Machine-learning estimates, not calculations

The Cu interstitial and an empty Hf lattice site on neighbouring sites in monoclinic HfO2 was studied in ML-estimated HSE06, where its equilibrium binding energy at the conduction band's bottom equals 1.54 eV.